Within ML-r2SCAN, NaPSr in F-43m is found to have an electron effective mass m* of 0.36 m₀.

glassy Y0.57Sc0.32Ti0.11O1.09N0.31 was studied in ML-r2SCAN+rVV10 (remark: a learned potential made the glass), where its E_form equals -3.30 eV/atom.

PSeY2 in P4/mmm was studied in ML-r2SCAN+rVV10, where its formation energy equals -2.05 eV/atom.

Within ML-r2SCAN, S and Dy on each other's sites in DyS in Fm-3m (charge: 0) is found to have a site-exchange energy for two neighboring atoms of 10.13 eV.

Within ML-r2SCAN, AgO2Rh in R-3m (at 300 K) is found to have a κL (isotopically pure) of 63 W/(m K).

A (0 0 1)-oriented surface of HfNi2Si3 in I4/mmm was studied in ML-r2SCAN, where its vacuum work function equals 4.89 eV.

Within ML-r2SCAN, C4Ca2Pt3Rh in P-4m2 is found to have a B0 of 168 GPa.

Li3H3PbS3O10 in P-1 was studied in ML-r2SCAN+rVV10, where its predicted E_gap equals 4.79 eV.

CdNNi3 in P422 was studied in ML-r2SCAN, where its formation energy equals -0.03 eV/atom.

Within ML-r2SCAN, the (110) surface of NaAlTe2 in I-42d is found to have an ionization potential (IP) of 5.59 eV.

Within ML-r2SCAN, CaFe2O4-type BaDy2O4 is found to have a r2SCAN-BTE orientationally averaged lattice thermal conductivity at 300 K in the isotopically pure limit of 5.7 W/(m K).

Within ML-r2SCAN, AgB2O6Sr2 in C2/m is found to have a mh* of 1.27 m₀.

Within ML-r2SCAN, K2LaTa5O15 in P-1 is found to have a B0 of 117 GPa.

amorphous SiO2/HfO2 with an oxide layer of 75% B and 25% Pm was studied in ML-r2SCAN (remark: a learned potential made the glass; this method failed a lab check; the HfO2 is largely crystalline), where its threshold-voltage change (ΔVTH) equals -0.295 V.

a P0.6Si0.4O2.3/4H-SiC gate stack was studied in ML-r2SCAN with hybrid band edges (remark: a learned potential made the glass; this method failed a lab check), where its conduction band offset Ec(P0.6Si0.4O2.3) − Ec(4H-SiC) equals 4.33 eV.

C14H13PS in P21 was studied in ML-r2SCAN+rVV10, where its electron effective mass m* equals 4.8 m₀.